Machine-learning estimates, not calculations

We ran surrogate hybrid DFT (HSE06) on the Li_{Al}–Ga_{O} complex in α-alumina in R-3c, no. 167 and found that its association energy for Ga_{O}[5+] + Li_{Al}[2-] -> (Ga_{O}-Li_{Al})[3+] (positive if bound) is 4.75 eV.